crystalline HfTa deposited on a-Al2O3, with 4.5 O/nm² at the interface by ML-r2SCAN meta-GGA (remark: a learned potential made the glass) => work of separation with slabs frozen at the interface geometry 2.66 J m⁻²
K2AgSb (potassium silver antimonide) (P2_1/m), calculated at 300 K by ML-r2SCAN meta-GGA => isotope-pure lattice thermal conductivity (LTC) 1.01 W m⁻¹ K⁻¹